# Learned estimates of DFT results

When Bi3Te3Cl2O9F [Pnma, #62] (at 300 kelvin) is calculated with ML-r²SCAN, the lattice thermal conductivity without isotope scattering is 0.8 W m-1 K-1.

We ran ML-r²SCAN on La3FeO6 [Cmc21] (at 300 K) and found that its lattice thermal conductivity without isotope scattering is 3.2 W m-1 K-1.

When Al6O8(O2) [P-1] (at 300 K) is calculated with ML-r²SCAN, the lattice thermal conductivity without isotope scattering is 20 W m-1 K-1.

We ran ML-r²SCAN on C13H10N2O2 [P-1, #2] and found that its directionally averaged lattice thermal conductivity κl at room temperature for a monoisotopic composition (Peierls–Boltzmann equation, r2SCAN) is 1.8 W m-1 K-1.

When Cs2InGaSe4 [Cc, #9] is calculated with ML-r2SCAN+rVV10, the directionally averaged lattice thermal conductivity κl at room temperature for a monoisotopic composition (Peierls–Boltzmann equation, r2SCAN) is 0.4 W m-1 K-1.

We ran ML-r²SCAN on Zn3AlAs3 [C2221, #20] (temperature: 300) and found that its directionally averaged lattice thermal conductivity κl at room temperature for a monoisotopic composition (Peierls–Boltzmann equation, r2SCAN) is 2.3 W m-1 K-1.

When CeTh2MgS6 [P213, #198] (temperature: 300) is calculated with ML-r2SCAN+rVV10, the directionally averaged lattice thermal conductivity κl at room temperature for a monoisotopic composition (Peierls–Boltzmann equation, r2SCAN) is 1.7 W m-1 K-1.

When NbI4 [C2/m, #12] is calculated with ML-r2SCAN+rVV10, the directionally averaged lattice thermal conductivity κl at room temperature for a monoisotopic composition (Peierls–Boltzmann equation, r2SCAN) is 1.4 W m-1 K-1.

We ran ML-r²SCAN on Cu3TiI2S2 [Cmm2, #35] (at 300 kelvin) and found that its lattice thermal conductivity without isotope scattering is 1.6 W m-1 K-1.

When Rb2GaAlSn4 [P21] (temperature: 300) is calculated with ML-r²SCAN, the directionally averaged lattice thermal conductivity κl at room temperature for a monoisotopic composition (Peierls–Boltzmann equation, r2SCAN) is 1.0 W m-1 K-1.

When CuAl2O4 [Fd-3m] (temperature: 300) is calculated with ML-r²SCAN, the directionally averaged lattice thermal conductivity κl at room temperature for a monoisotopic composition (Peierls–Boltzmann equation, r2SCAN) is 9 W m-1 K-1.

We ran ML-r2SCAN+U on NaTa2Ti2CrF20 [P1, #1] (at 300 kelvin) and found that its lattice thermal conductivity without isotope scattering is 1.1 W m-1 K-1.

We ran ML-r²SCAN on Sr2Mg3F10 [C2/m, #12] (at 300 kelvin) and found that its lattice thermal conductivity without isotope scattering is 1.7 W m-1 K-1.

We ran ML-r²SCAN on Fr2NaTbCoH9 [P1, #1] (at 300 kelvin) and found that its lattice thermal conductivity without isotope scattering is 1.8 W m-1 K-1.

When MgIn2Te4 [P213, #198] is calculated with ML-r²SCAN, the directionally averaged lattice thermal conductivity κl at room temperature for a monoisotopic composition (Peierls–Boltzmann equation, r2SCAN) is 1.8 W m-1 K-1.

We ran ML-r²SCAN on Zn2CSiN4 [P21, #4] and found that its directionally averaged lattice thermal conductivity κl at room temperature for a monoisotopic composition (Peierls–Boltzmann equation, r2SCAN) is 17 W m-1 K-1.

We ran ML-r²SCAN on RhSbS3 [R-3, #148] (at 300 kelvin) and found that its lattice thermal conductivity without isotope scattering is 8 W m-1 K-1.

When Zn2PN3 [Cc, #9] (temperature: 300) is calculated with ML-r²SCAN, the directionally averaged lattice thermal conductivity κl at room temperature for a monoisotopic composition (Peierls–Boltzmann equation, r2SCAN) is 29 W m-1 K-1.

We ran ML-r2SCAN+rVV10 on Rb2Pb2Se3 [I213, #199] (temperature: 300) and found that its directionally averaged lattice thermal conductivity κl at room temperature for a monoisotopic composition (Peierls–Boltzmann equation, r2SCAN) is 0.4 W m-1 K-1.

When Gd2SnO5 [C2/c, #15] (at 300 kelvin) is calculated with ML-r²SCAN, the lattice thermal conductivity without isotope scattering is 2.7 W m-1 K-1.

We ran ML-r²SCAN on MgPd3O7 [R-3, #148] (at 300 kelvin) and found that its lattice thermal conductivity without isotope scattering is 49 W m-1 K-1.

We ran ML-r2SCAN+U on Al4Ga2Co2PtO13 [C2/c, #15] (at 300 kelvin) and found that its lattice thermal conductivity without isotope scattering is 16 W m-1 K-1.

When Ce3GaO6 [Cmc21, #36] (at 300 kelvin) is calculated with ML-r²SCAN, the lattice thermal conductivity without isotope scattering is 3.2 W m-1 K-1.

When CdF2 [Aea2, #41] is calculated with ML-r²SCAN, the directionally averaged lattice thermal conductivity κl at room temperature for a monoisotopic composition (Peierls–Boltzmann equation, r2SCAN) is 2.7 W m-1 K-1.

We ran ML-r²SCAN on Ba2Be2ZrO6 [R-3m, #166] and found that its directionally averaged lattice thermal conductivity κl at room temperature for a monoisotopic composition (Peierls–Boltzmann equation, r2SCAN) is 2.9 W m-1 K-1.

We ran ML-r2SCAN+rVV10 on Ca2SbH [P-3, #147] (at 300 kelvin) and found that its lattice thermal conductivity without isotope scattering is 3.2 W m-1 K-1.

When Cs3AsTe3 [P21/c, #14] (at 300 kelvin) is calculated with ML-r2SCAN+rVV10, the lattice thermal conductivity without isotope scattering is 0.25 W m-1 K-1.

When SrCu2Te2 [Pnma, #62] is calculated with ML-r2SCAN+rVV10, the directionally averaged lattice thermal conductivity κl at room temperature for a monoisotopic composition (Peierls–Boltzmann equation, r2SCAN) is 0.7 W m-1 K-1.

We ran ML-r²SCAN on Li2MgCrTi2In6P12 [Cmc21] and found that its directionally averaged lattice thermal conductivity κl at room temperature for a monoisotopic composition (Peierls–Boltzmann equation, r2SCAN) is 6 W m-1 K-1.

We ran ML-r2SCAN+U on Ni2V4MoO15 [Pm, #6] (at 300 kelvin) and found that its lattice thermal conductivity without isotope scattering is 2.9 W m-1 K-1.

We ran ML-r2SCAN+U on CsNaMg3Mn2O6 [P1, #1] (at 300 kelvin) and found that its lattice thermal conductivity without isotope scattering is 2.5 W m-1 K-1.

We ran ML-r²SCAN on Al4As3NO4 [P21] (temperature: 300) and found that its directionally averaged lattice thermal conductivity κl at room temperature for a monoisotopic composition (Peierls–Boltzmann equation, r2SCAN) is 14 W m-1 K-1.